Machine-learning estimates, not calculations

crystal, space group, case, theory, result
wurtzite ZnO, -, Ti atom occupying a Zn site beside an In_Zn substitution, ML-predicted HSE06, binding energy (positive if they attract) (In_Zn(+1) + Ti_Zn(+1) → In_Zn–Ti_Zn(+2)) -0.46 eV
monoclinic HfO2, P21/c, La on Hf's site next to interstitial Co, ML-estimated HSE06, pair binding energy at total charge 0 0.51 eV
cuprite Cu2O, -, nearest-neighbour pair of a single N atom replacing O and the Sc_Cu substitutional defect, ML-estimated HSE06, binding energy for N_O(-1) + Sc_Cu(+1) → N_O–Sc_Cu(0) 0.93 eV
3C-SiC, F-43m, one Be atom in an interstitial position and the Cu_C substitutional defect side by side, ML-estimated HSE06, defect-pair binding energy for Cu_C(-2) + Be_i(+2) → Cu_C–Be_i(0) 3.37 eV
β-Ga2O3, -, B_Ga-V_Ga pair, ML-predicted HSE06, neutral binding energy 0.42 eV
wurtzite BeO, -, S_O-Cl_i pair, ML-predicted HSE06, binding energy (positive if they attract) (S_O(+1) + Cl_i(+1) → S_O–Cl_i(+2)) 0.24 eV
diamond cubic Si, Fd-3m, extra Si atom between lattice sites paired with the C-on-Si substitution at nearest-neighbour distance, ML-HSE06, neutral binding energy 1.39 eV
hexagonal La2O3, -, Ta at a site normally held by La directly beside an extra H atom between lattice sites, ML-predicted HSE06, fixed-charge binding energy (q = -3) 0.12 eV
zinc-blende GaP, -, Ge_Ga-Mg_Ga complex, ML-estimated HSE06, complex binding energy for total charge 0 0.37 eV
alpha-Al2O3, R-3c, Ag at a site normally held by Al as a nearest neighbour of the Cl-on-O substitution, estimated HSE06, binding energy with the Fermi level at mid-gap 1.67 eV
InGaZnO4, P2/m, "tin substituting for indium beside substitutional silver on the gallium sublattice, an ordered alloy", ML-HSE06, binding energy of the pair in charge state +2 -0.19 eV
2H-MoS2, -, nearest-neighbor pair of a V_Mo vacancy and Mg on the Mo site, ML-predicted HSE06, binding energy (positive if they attract) (Fermi level at the valence band's top) 2.06 eV
bixbyite In2O3, -, one Re atom in place of a host In atom in the first coordination shell of Mg occupying one In site, estimated HSE06, binding energy of the neutral pair 2.39 eV
"SiGe, ordered as zinc blende (the real alloy is random)", -, B replacing a Si atom next to a Cu interstitial, estimated HSE06, binding energy associated with B_Si(-1) + Cu_i(+1) → B_Si–Cu_i(0) 0.55 eV
low quartz (SiO2), -, S_O-Se_O complex, ML-HSE06, binding energy of the pair in charge state 0 0.14 eV
zircon (ZrSiO4), -, Re on Si's site next to W on Zr's site, surrogate HSE06, Fermi-level-dependent binding energy at the valence band's top -1.75 eV
"hafnon, HfSiO4", -, Ge on the Hf sublattice and B on the Si sublattice side by side, estimated HSE06, pair binding energy (B_Si(0) + Ge_Hf(0) → B_Si–Ge_Hf(0)) 0.37 eV
zinc-blende BAs, -, Si in place of one As atom next to a Te_As substitution, ML-estimated HSE06, binding energy of the complex formed via Si_As(-1) + Te_As(+1) → Si_As–Te_As(0) 0.36 eV
wurtzite GaN, P63mc, substitutional Sr on the Ga sublattice next to interstitial F, ML-estimated HSE06, energy released by the reaction Sr_Ga(-1) + F_i(0) → Sr_Ga–F_i(-1) 0.98 eV
cubic Sc2O3, Ia-3, Ge substituting for Sc next to one Cl atom in an interstitial position, ML-HSE06, "complex binding energy, Ge_Sc(+1) + Cl_i(+2) → Ge_Sc–Cl_i(+3) 0.07 eV"
monoclinic ZrO2, -, nearest-neighbour configuration of one Na atom in place of a host Zr atom and an extra H atom between lattice sites, ML-estimated HSE06, Fermi-level-dependent binding energy at the conduction band's bottom -0.26 eV
zinc-blende CdTe, -, nearest-neighbour configuration of Ti occupying one Cd site and Zr substituting for Cd, ML-predicted HSE06, equilibrium binding energy at the valence band's top -0.99 eV
litharge-type SnO, -, Be on Sn's site next to La on Sn's site, ML-HSE06, energy gain upon Be_Sn(0) + La_Sn(-1) → Be_Sn–La_Sn(-1) 0.77 eV
BN, F-43m, substitutional germanium on the boron sublattice beside carbon replacing a nitrogen atom, ML-estimated HSE06, association energy for C_N(0) + Ge_B(+1) → C_N–Ge_B(+1) 0.59 eV